Machine-learning estimates, not calculations

[ML-estimated r²SCAN+rVV10] NbAs(101) (I4_1md) with an YSi(001) (Cmcm) overlayer: work of interfacial separation = 2.1 J/m2
[ML-estimated r²SCAN+rVV10] Ba2ZnN2(101) (I4/mmm) with a CrSBr(001) (Pmmn) overlayer: work of interfacial separation = 0.4 J/m2
[ML-estimated r²SCAN+rVV10] Pb(111) on Si2N2O(110) (sinoite structure) (remark: this method failed its lab check): work of separation (WoS) = 0.9 J/m2
[ML-estimated r²SCAN+rVV10] Ga(010)–β-NaFeO2-structured LiGaO2(100) interface (remark: this method failed a lab check: a work of adhesion's change between two substrates): work of separation (WoS) = 1.7 J/m2
[ML-estimated r²SCAN+rVV10] TaB2(10-12) (P6/mmm) with a Pt(111) (Fm-3m) overlayer: work of interfacial separation = 4.7 J/m2
[ML-estimated r²SCAN+rVV10] K3OI(100) (Pm-3m) with a HfO2(100) (Pca2_1) overlayer: work of interfacial separation = 2.2 J/m2
[ML-estimated r²SCAN+rVV10] ZnO(10-10) (P6_3mc) with a FeSn(10-10) (P6/mmm) overlayer (remark: this method failed a lab check: work of separation): work of interfacial separation = 1.4 J/m2
[ML-estimated r²SCAN+rVV10] Pd(111) (Fm-3m) with a Ta2Te3(20-1) (C2/m) overlayer: work of interfacial separation = 1.6 J/m2
[ML-estimated r²SCAN+rVV10] Li3Sb(110) (Fm-3m) with a FeBO3(10-11) (R-3c) overlayer: work of interfacial separation = 1.8 J/m2
[ML-estimated r²SCAN+rVV10] Pm-3m ScPt(110) on C2/c Y2SiO5(20-1) (remark: this method failed a lab check: work of separation): work of interfacial separation = 1.5 J/m2
[ML-estimated r²SCAN+rVV10] ZrIr3(100) (Pm-3m) with a LaRh2(111) (Fd-3m) overlayer: work of interfacial separation = 3.8 J/m2
[ML-estimated r²SCAN+rVV10] Fm-3m Ni(111) on Pmn21 Ag3PS4(100) (remark: this method failed a lab check: work of separation): work of interfacial separation = 2 J/m2
[ML-estimated r²SCAN+rVV10] RuO2(100) (P4_2/mnm) with a Co(111) (Fm-3m) overlayer: work of interfacial separation = 3.1 J/m2
[ML-estimated r²SCAN+rVV10] In(101) (I4/mmm) with a Sr(0001) (P6_3/mmc) overlayer: work of interfacial separation = 1.4 J/m2
[ML-estimated r²SCAN+rVV10] I4/mmm SrGa4(103) on P63/mmc AuSn(10-10): work of interfacial separation = 1.3 J/m2
[ML-estimated r²SCAN+rVV10] Pm-3m VIr3(100) on Cmce BaSiN2(010) (remark: this method failed a lab check: work of separation): work of interfacial separation = 0.9 J/m2
[ML-estimated r²SCAN+rVV10] Pd2B(010) (Pnnm) with an Ag3Sn(021) (Pmmn) overlayer: work of interfacial separation = 2.6 J/m2
[ML-estimated r²SCAN+rVV10] WTe2(001) (Pmn2_1) with an Er(0001) (P6_3/mmc) overlayer: work of interfacial separation = 1.9 J/m2
[ML-estimated r²SCAN+rVV10] Ni3S2(21-31) (R32) with an YbIn(111) (Pm-3m) overlayer: work of interfacial separation = 2 J/m2
[ML-estimated r²SCAN+rVV10] DyNiSb(100) (F-43m) with a LiGa(100) (Fd-3m) overlayer (remark: this method failed a lab check: work of separation): work of interfacial separation = 2 J/m2
[ML-estimated r²SCAN+rVV10] Zr3Te(101) (I-4) with a CoSn2(100) (I4/mcm) overlayer: work of interfacial separation = 2.4 J/m2
[ML-estimated r²SCAN+rVV10] BN(0001) (P6_3/mmc) with an YOF(01-12) (R-3m) overlayer: work of interfacial separation = 0.3 J/m2
[ML-estimated r²SCAN+rVV10] SrS(100) (Fm-3m) with an AuSn(10-11) (P6_3/mmc) overlayer (remark: this method failed a lab check: work of separation): work of interfacial separation = 0.8 J/m2
[ML-estimated r²SCAN+rVV10] Pd(111) (Fm-3m) with a Ti2O(01-11) (P-3m1) overlayer: work of interfacial separation = 4.5 J/m2